Estimated by a model fitted to DFT

| compound | functional | remark | work of separation [J/m²] |
|---|---|---|---|
| CoSn$_{2}$(101) on top of Ba$_{2}$SnO$_{4}$(001) | ML-estimated r2SCAN+rVV10 | this method failed a lab check: work of separation | 0.7 |
| Pt$_{6}$Si$_{5}$(001) on top of K$_{3}$OI(100) | ML-estimated r2SCAN+rVV10 | this method failed a lab check: work of separation | 1.7 |